{"formula": "amorphous Ga81Mg19 oxynitride with 20% N", "xc": "an ML model of a learned potential", "density [g/cm³]": 4.10}
{"formula": "AgNi5", "sg": "Cm", "case": "(20-1) surface", "xc": "ML-RPBE", "RPBE adsorption energy of H [eV]": -0.38}
{"formula": "R-3 La4Ti3O12(0001)/P42/mnm Bi2MgO6(110) stack, lattice match 2", "xc": "ML-r2SCAN+rVV10 with HSE06 band edges", "VBM of La4Ti3O12 relative to Bi2MgO6 [eV]": 0.67}
{"formula": "MgMn2V2O8", "sg": "C2/m", "xc": "ML-r2SCAN+U", "bulk modulus K [GPa]": 106}
{"formula": "B3AlN4", "sg": "Cm", "case": "Al/B site exchange, charge: 0", "xc": "ML-DFT-r2SCAN", "defect formation energy E_form of a closely spaced antisite pair [eV]": -0.13}
{"formula": "LaRh2 on top of AlGaAs2(110)", "xc": "ML-DFT-r2SCAN", "specific interfacial energy [J m⁻²]": -0.07}
{"formula": "C13H13FO3", "sg": "Cc", "xc": "ML-r2SCAN+rVV10", "average electron effective mass [m0]": 7.8}
{"formula": "Cr2Ga2Cl9F3", "sg": "Cmc21", "case": "(131) surface, from the bulk band edges", "xc": "ML-r2SCAN+U", "VBM depth below vacuum [eV]": 7.83}
{"formula": "In4AlAs5", "sg": "I-4m2", "case": "(100) surface", "xc": "ML-r2SCAN+rVV10", "surface energy σ [J m⁻²]": 0.75}
{"formula": "amorphous Ge21Sb11Se57S11", "xc": "ML-r2SCAN+D3", "remark": "a learned potential made the glass", "formation energy [eV/atom]": -0.18}
{"formula": "La0.5Bi0.5Al0.25Sc0.75O3–Pb0.5Ba0.5ZrO3 heterointerface, pseudomorphic on BaSn0.75Ti0.25O3(001)", "xc": "an ML model of a dielectric-dependent hybrid + spin-orbit coupling", "remark": "this method failed a lab check", "VBM of La0.5Bi0.5Al0.25Sc0.75O3 relative to Ba0.5Pb0.5ZrO3 [eV]": 0.12}
{"formula": "V3GeSb2Te2P12Au7", "sg": "I4/mmm", "xc": "ML-DFT-r2SCAN", "unscreened plasma frequency [eV]": 2.86}
{"formula": "La3AgSiS7", "sg": "P63", "case": "Zr on La's site, in the growth that favours it most", "xc": "ML-r2SCAN with HSE06 band edges", "remark": "further charges may be stable", "defect formation energy with EF halfway between the VBM and CBM [eV]": 0.99}
{"formula": "Hf3Co2Te6S12", "sg": "P4/nmm", "xc": "ML-DFT-r2SCAN", "room-temperature resistivity [uOhm cm]": 59}
{"formula": "P63/mmc LaSeF(10-10) covered by P63/mmc Zr(0001)", "xc": "ML-r2SCAN+rVV10 with HSE06 band edges", "remark": "this method failed a lab check", "n-type Schottky barrier height [eV]": 0.15}
{"formula": "DyVO4", "sg": "I41/amd", "xc": "ML-DFT-r2SCAN", "electronic part of the relative permittivity (εel)": 4.00}